ML estimates.

According to ML-DFT-r2SCAN, orthorhombic barium uranate in Pbcm (absolute temperature 300 K) has an isotopically pure lattice thermal conductivity of 2.62 W/m·K.